{"compound": "magnesium titanium copper oxide (Mg5TiCu3O14)", "space_group": "C2/c", "method": "ML-r2SCAN+U", "C13 [GPa]": 106}
{"compound": "tellurium disulfide", "space_group": "P-3m1", "method": "ML-r2SCAN+rVV10", "C13 [GPa]": 15}
{"compound": "lutetium gallium hafnium oxide (LuGaHfO5)", "space_group": "Pnma", "method": "ML-r2SCAN", "C13 [GPa]": 124}
{"compound": "LaMo8Sb5Te6", "space_group": "P6/mmm", "method": "ML-r2SCAN", "C13 [GPa]": 43}
{"compound": "lithium propionate", "space_group": "P21/c", "method": "ML-r2SCAN+rVV10", "C13 [GPa]": 11}
{"compound": "BrN3Pr6S4", "space_group": "Pnma", "method": "ML-r2SCAN", "C13 [GPa]": 41}
{"compound": "niobium phosphide", "space_group": "I41md", "method": "ML-r2SCAN", "C13 [GPa]": 125}
{"compound": "La2GaAl", "space_group": "P4/mmm", "method": "ML-r2SCAN", "C13 [GPa]": 45}